We used a machine-learned model to estimate what the named method would give for every value below; these are not calculations or measurements. Some random noise has been added.

The entry for Sn (100) in contact with B-terminated ScB2 (0001) across an interface containing 1/2 ML of fluorine (remark: this method has passed no lab check, and failed one on pairs that react) records the ML-predicted r2SCAN+rVV10 relaxed adhesion energy (work per area to split the interface, minimized over which surface keeps the impurity) as about 1.4 J/m^2.
For the O–Se complex (O_i–Se_N) in h-boron nitride (No. 194), the binding energy (positive if they attract) (between neutral defects) at the ML-predicted hybrid DFT (HSE06) level of theory is about 5.3 eV.
What does ML-predicted hybrid DFT (HSE06) give for the binding energy Eb for neutral pair from neutral constituents (energy cost of separating the pair) of the scandium–niobium complex (ScSi–NbSi) in diamond cubic elemental silicon? 3.50 eV.
Checked the ML-predicted hybrid DFT (HSE06) cumulative binding energy for a complex of one vacancy and one Bi and one Se on adjoining lattice sites in diamond cubic Si (Fd-3m) (remark: all defects neutral) and got 4.9 eV.
In the case of the Re_Mo substitutional defect adjacent to substitutional hydrogen on the S site in 1L MoS2, the binding energy (separated minus paired, all defects neutral) from ML-predicted hybrid DFT (HSE06) is 0.70 eV.
